Crystal & Symmetry & Case & Functional & Remark & Result \\
\hline
silicon-antimony-sulfur glass (28 at.% Si, 15 at.% Sb and 57 at.% S) & - & - & ML-r²SCAN+D3 & a learned potential made the glass & formation energy -0.47 eV/atom \\
CrAl2 & Cmmm & (311) surface & an ML model of the study of adsorption in HSE06 (starting from r²SCAN+rVV10's structures) & - & H adsorption energy (HSE06) -0.45 eV \\
YZn4PtAu3 intermetallic & P-62m, #189 & - & ML-r²SCAN+rVV10 & - & modulus of rigidity 31.2 GPa \\
AgGa6 intermetallic & P4/mmm, #123 & - & ML-DFT (r2SCAN) & without LO-TO splitting & highest phonon wavenumber at q = 0 (without LO–TO splitting) 204 cm-1 \\
Ta3Sn & Pnma & - & ML-DFT (r2SCAN) & without LO-TO splitting & highest phonon wavenumber at q = 0 (without LO–TO splitting) 231 cm-1 \\
GaRhTe6 & R-3 & - & ML-r²SCAN+rVV10 & - & E_form -0.17 eV/atom \\
K2PuO2Cl4 & C2/m & - & ML-r²SCAN+rVV10 and HSE06 & - & total (electronic + ionic) dielectric constant 5.64 \\
BaB5O7N & P21, #4 & - & ML-DFT (r2SCAN) & - & optical dielectric constant calculated with r2SCAN 2.94 \\
K2CAsPO7(10-1) surface & P21/m, #11 & - & ML-DFT (r2SCAN) & - & γ_surf 0.21 J/m² \\
CdTe(110) with a Ti3Cu4 overlayer & - & - & ML-DFT (r2SCAN) & - & interfacial energy σ 0.30 J/m² \\
magnesium zinc selenide MgZnSe2 & P3m1, #156 & - & ML-r²SCAN+rVV10 & - & predicted bandgap 2.19 eV \\
magnesium hafnium boride MgHf3B8 & P6/mmm, #191 & (21-31) face & ML-DFT (r2SCAN) & - & vacuum work function 4.08 eV \\
cubic LaP(100) on top of cubic GaAs(110) & - & - & ML-r²SCAN+rVV10 with HSE06 band edges & - & valence band offset ΔEv (positive if lower in GaAs) 0.26 eV \\
RbV2AsO8 & P-3, #147 & - & ML-DFT (r2SCAN) & - & modulus of rigidity 22.7 GPa \\
InSbSe3 & Pnma & - & ML-r²SCAN and r²SCAN+rVV10 & - & total (electronic + ionic) dielectric constant 30.4 \\
CuInSnSiN4 & P21/c, #14 & - & ML-r²SCAN+rVV10 & - & conduction-band effective mass 0.247 m_e \\